Estimates, from a fitted model

# ML-estimated Young modulus [GPa]; ML-estimated volume per atom [Å³]; ML-estimated formation enthalpy [eV/atom]
Er₀.₆₆₇Eu₀.₆₆₇Lu₀.₆₆₇Si₁.₈₄Ge₀.₁₆O₇ = 176, 12.73, -3.5
NdHo2VO7 = 166, 13.43, -3.5
Fe₃.₇Ge₀.₃N₀.₈₆ = 168, 10.96, -0.08
Si₀.₇₈₄Ge₀.₀₁₆Co₆.₃₂W₀.₈₈ = 265, 11.35, -0.13